IIRC the ML-estimated high-frequency dielectric constant of Ni$_2$SnSe$_4$ is around 14.0. The ML-estimated c-axis length of GaMgSbO [P4/nmm] at room temperature is 2.853 nm. As for BaCaB$_5$H$_2$ClO$_{10}$, its ML-estimated mean atomic volume is 10.42 Å³. Just to confirm, the room-temperature ML-estimated enthalpy of formation of Hg$_3$Sb$_2$ is 0.03 eV/atom. What's the ML-estimated lattice parameter a of cubic Sm$_4$BCd (space group F$\bar{4}$3m)? It's 1.245 nm. The ML-estimated Debye temperature Θ_D of Ba0.4Sr0.6ZrO3 is usually quoted as 601 kelvins. At 300 K, Sb$_3$P$_3$Ir has an ML-estimated direct gap of 0.93 eV. Cd12Ru4Ce has an ML-estimated total thermal conductivity of approximately 7.5 W/(m K).